Estimates from a network trained on simulations for real and hypothetical materials (not simulated directly):

With ML-r2SCAN, we obtain for SnTiO₄ (Cm, No. 8) (temperature: 300 K) a phonon thermal conductivity of the isotopically pure crystal of 9.3 W m⁻¹ K⁻¹.
Calculations on AlMgLiP₂ (P1, No. 1) (temperature: 300 K) with ML-r2SCAN yield a phonon thermal conductivity of the isotopically pure crystal of 9.3 W m⁻¹ K⁻¹.
With ML-r2SCAN+rVV10, we obtain for CdAg₂GeS₄ (I4̄2m, No. 121) (temperature: 300 K) a phonon thermal conductivity of the isotopically pure crystal of 0.65 W m⁻¹ K⁻¹.
Calculations on BaAs2O3(SbO4)2 (R-3c) with ML-r2SCAN yield a r2SCAN-BTE orientationally averaged lattice thermal conductivity at 300 K in the isotopically pure limit of 3.00 W m⁻¹ K⁻¹.
With ML-r2SCAN+U, we obtain for FeCoO₃ (R3̄, No. 148) (temperature: 300 K) a phonon thermal conductivity of the isotopically pure crystal of 21.4 W m⁻¹ K⁻¹.
With ML-r2SCAN, we obtain for WLaRaKO₆ (P3, No. 143) (temperature: 300 K) a phonon thermal conductivity of the isotopically pure crystal of 1.62 W m⁻¹ K⁻¹.
With ML-r2SCAN, we obtain for Nb₂Ge₂P₂PbO₁₆ (P2₁/c, No. 14) (temperature: 300) a r2SCAN-BTE orientationally averaged lattice thermal conductivity at 300 K in the isotopically pure limit of 2.69 W m⁻¹ K⁻¹.
Calculations on PtCu₂O₄ (P1̄, No. 2) (temperature: 300 K) with ML-r2SCAN yield a phonon thermal conductivity of the isotopically pure crystal of 15.7 W m⁻¹ K⁻¹.
With ML-r2SCAN, we obtain for Ca2(PO4)(OH) (P21/c) (at 300 K) a phonon thermal conductivity of the isotopically pure crystal of 2.44 W m⁻¹ K⁻¹.
With ML-r2SCAN, we obtain for VMg₂P₃ (Cmc2₁, No. 36) (temperature: 300 K) a phonon thermal conductivity of the isotopically pure crystal of 12.3 W m⁻¹ K⁻¹.
With ML-r2SCAN, we obtain for NiRe₂Er₄Te₄O₂₂ (Fd3̄m, No. 227) (temperature: 300 K) a phonon thermal conductivity of the isotopically pure crystal of 2.14 W m⁻¹ K⁻¹.
With ML-r2SCAN+rVV10, we obtain for FrAc2SbTe2 (P63/mmc) (at 300 K) a phonon thermal conductivity of the isotopically pure crystal of 1.78 W m⁻¹ K⁻¹.
With ML-r2SCAN, we obtain for Fe₂La₂O₃S₂ (I4/mmm, No. 139) (temperature: 300 K) a phonon thermal conductivity of the isotopically pure crystal of 3.7 W m⁻¹ K⁻¹.
With ML-r2SCAN+rVV10, we obtain for MgZnTe₂ (Pnma, No. 62) (temperature: 300) a r2SCAN-BTE orientationally averaged lattice thermal conductivity at 300 K in the isotopically pure limit of 2.38 W m⁻¹ K⁻¹.
With ML-r2SCAN, we obtain for PtLa₂O₅ (P2₁, No. 4) a r2SCAN-BTE orientationally averaged lattice thermal conductivity at 300 K in the isotopically pure limit of 3.3 W m⁻¹ K⁻¹.
Calculations on Al₁₁O₁₅N (P1, No. 1) with ML-r2SCAN yield a r2SCAN-BTE orientationally averaged lattice thermal conductivity at 300 K in the isotopically pure limit of 29.6 W m⁻¹ K⁻¹.
With ML-r2SCAN+rVV10, we obtain for Al₂CaTe₄ (I422, No. 97) a r2SCAN-BTE orientationally averaged lattice thermal conductivity at 300 K in the isotopically pure limit of 1.37 W m⁻¹ K⁻¹.
With ML-r2SCAN+rVV10, we obtain for In₇AsP₆ (R3, No. 146) (temperature: 300 K) a phonon thermal conductivity of the isotopically pure crystal of 35 W m⁻¹ K⁻¹.
With ML-r2SCAN, we obtain for AgSbSe₂ (C2/c, No. 15) (temperature: 300 K) a phonon thermal conductivity of the isotopically pure crystal of 0.54 W m⁻¹ K⁻¹.
Calculations on SnBaS₃ (Pnma, No. 62) with ML-r2SCAN+rVV10 yield a r2SCAN-BTE orientationally averaged lattice thermal conductivity at 300 K in the isotopically pure limit of 2.81 W m⁻¹ K⁻¹.
With ML-r2SCAN, we obtain for Ca2C3 (Pnnm) (at 300 K) a phonon thermal conductivity of the isotopically pure crystal of 8.7 W m⁻¹ K⁻¹.
Calculations on FeYbO₃ (Pnma, No. 62) (temperature: 300 K) with ML-r2SCAN+U yield a phonon thermal conductivity of the isotopically pure crystal of 6.1 W m⁻¹ K⁻¹.
Calculations on zinc-blende ScP with ML-r2SCAN yield a r2SCAN-BTE orientationally averaged lattice thermal conductivity at 300 K in the isotopically pure limit of 24.4 W m⁻¹ K⁻¹.
Calculations on Sn₄Ga₂₅CaK₃As₃₀ (R3m, No. 160) with ML-r2SCAN+rVV10 yield a r2SCAN-BTE orientationally averaged lattice thermal conductivity at 300 K in the isotopically pure limit of 4.6 W m⁻¹ K⁻¹.